Surrogate-model predictions

With ML-estimated r2SCAN+rVV10, we obtain for Nb5N6 (10-10)/ZrGe2 (010) a work of separation of 3.79 J m⁻².
With ML-estimated r2SCAN+rVV10, we obtain for the Sc (0001)/MoN-terminated MoN (11−20) interface (remark: this method has passed no lab check, and failed one on pairs that react) a work of separation of 4.2 J m⁻².
Calculations on Zr2Si (001)/SiO2 (001) [I-42d] with ML-estimated r2SCAN+rVV10 (remark: this method failed a lab check: work of separation) yield a work of separation of 3.02 J m⁻².
Calculations on Os (0001)/CoB (110) with ML-estimated r2SCAN+rVV10 yield a work of separation of 4.78 J m⁻².
With ML-estimated r2SCAN+rVV10, we obtain for Fm-3m VH2(110) on P-4m2 InGaP2(001) [zincblende (100)] (remark: this method failed a lab check: work of separation) a work of separation of 1.76 J m⁻².
Calculations on Pa (110)/LiZn (100) with ML-estimated r2SCAN+rVV10 yield a work of separation of 2.72 J m⁻².
Calculations on Pd (111)/hexagonal MoS2 (0001) with ML-estimated r2SCAN+rVV10 (remark: this method failed a lab check: work of separation) yield a work of separation of 1.49 J m⁻².
With ML-estimated r2SCAN+rVV10, we obtain for GaAs (110)/Rb2Se (111) a work of separation of 0.24 J m⁻².
Calculations on β-Co (111)/Hf3Si2 (100) with ML-estimated r2SCAN+rVV10 yield a work of separation of 3.7 J m⁻².
With ML-estimated r2SCAN+rVV10, we obtain for IrGe (011)/TiO2 (101) [I41/amd] (remark: this method failed a lab check: work of separation) a work of separation of 0.87 J m⁻².
Calculations on Sr3Ti2O7 (001)/CaHBr (001) with ML-estimated r2SCAN+rVV10 yield a work of separation of 0.36 J m⁻².
Calculations on Nb2Se (001)/Th (110) with ML-estimated r2SCAN+rVV10 yield a work of separation of 1.81 J m⁻².
With ML-estimated r2SCAN+rVV10, we obtain for LaRu2 (111)/hexagonal GaN (10-10) (remark: this method failed a lab check: work of separation) a work of separation of 2.26 J m⁻².
With ML-estimated r2SCAN+rVV10, we obtain for Cmcm MgTi2O5(110) on Fm-3m CeO2(111) a work of separation of 1.27 J m⁻².
With ML-estimated r2SCAN+rVV10, we obtain for Cu15Si4 (110)/FePd (001) a work of separation of 3.92 J m⁻².
With ML-estimated r2SCAN+rVV10, we obtain for WC (11-20)/PdGe (011) a work of separation of 2.64 J m⁻².
Calculations on Im-3m W(100) on Pm-3m Sr3BiN(110) with ML-estimated r2SCAN+rVV10 (remark: this method failed a lab check: work of separation) yield a work of separation of 1.15 J m⁻².
With ML-estimated r2SCAN+rVV10, we obtain for YbSi2 (10-11)/cubic PbTiO3 (110) (remark: this method failed a lab check: work of separation) a work of separation of 1.69 J m⁻².
With ML-estimated r2SCAN+rVV10, we obtain for NdGa2 (10-11)/Pt5Se4 (001) a work of separation of 2.11 J m⁻².
With ML-estimated r2SCAN+rVV10, we obtain for GeF2 (011)/TlBiTe2 (10-14) a work of separation of 0.3 J m⁻².
With ML-estimated r2SCAN+rVV10, we obtain for GaAs (100)/BAs (110) a work of separation of 1.52 J m⁻².
Calculations on LaN (100)/ε-GaSe (0001) with ML-estimated r2SCAN+rVV10 yield a work of separation of 0.48 J m⁻².
With ML-estimated r2SCAN+rVV10, we obtain for Ti (10-11)/NbSe2 (0001) a work of separation of 2.95 J m⁻².
With ML-estimated r2SCAN+rVV10, we obtain for P63/mmc ScTe(10-10) on F-43m ZnSe(111)A (remark: this method failed a lab check: work of separation) a work of separation of 0.63 J m⁻².
With ML-estimated r2SCAN+rVV10, we obtain for Ta (110)/Ca2SnO4 (101) (remark: this method failed a lab check: work of separation) a work of separation of 2.35 J m⁻².
With ML-estimated r2SCAN+rVV10, we obtain for NbIr (101)/HfGeO4 (001) (remark: this method failed a lab check: work of separation) a work of separation of 2.1 J m⁻².
Calculations on I41/amd Sn(110) on R-3 CaPdF6(11-20) with ML-estimated r2SCAN+rVV10 (remark: this method failed a lab check: work of separation) yield a work of separation of 2.32 J m⁻².
Calculations on TiSi2 (010) [Fddd]/Si2N2O (010) with ML-estimated r2SCAN+rVV10 (remark: this method failed a lab check: work of separation) yield a work of separation of 2.3 J m⁻².
With ML-estimated r2SCAN+rVV10, we obtain for LuS (100)/Ti5Si3 (0001) a work of separation of 2.05 J m⁻².
With ML-estimated r2SCAN+rVV10, we obtain for Cr5B3 (001)/YB2 (11-20) a work of separation of 4.55 J m⁻².
With ML-estimated r2SCAN+rVV10, we obtain for LaZn (110)/LuRh2 (110) a work of separation of 3.27 J m⁻².
Calculations on the Os (0001)/Nb2O5 (100) interface with ML-estimated r2SCAN+rVV10 (remark: this method failed a lab check: a work of adhesion's change between two substrates) yield a work of separation of 1.54 J m⁻².